Calculated results with some random noise added

## monoclinic HfO2, defect pair of Ca incorporated on the Hf sublattice and S incorporated on the O sublattice
approximate hybrid DFT (HSE06) results
binding energy (positive if they attract) (Ca_Hf(-2) + S_O(+4) → Ca_Hf–S_O(+2)): 2.76 eV